compound; functional; remark; Schottky barrier Φn [eV]
Pt3Te4 deposited on 3C-SiC(100); ML-r2SCAN with HSE06 band edges; this method failed a lab check; 0.54
TaNi2Ga deposited on H-terminated diamond(100); ML-r2SCAN with HSE06 band edges; this method failed a lab check; 4.91
VGe2 deposited on AlN(0001); ML-r2SCAN with HSE06 band edges; this method failed a lab check; 2.56
PdGa5 deposited on InAlP2(001); ML-r2SCAN with HSE06 band edges; this method failed a lab check; 1.19
Au5Sn deposited on c-BN(001); ML-r2SCAN with HSE06 band edges; this method failed a lab check; 3.31
WRh3 deposited on α-Ga2O3(11-20); ML-r2SCAN with HSE06 band edges; this method failed a lab check; 0.98
PtAl2 deposited on AlGaAs2(110); ML-r2SCAN with HSE06 band edges; this method failed a lab check; 0.95
PtSi on GaN(000-1); ML-r2SCAN with HSE06 band edges; this method failed a lab check; 0.70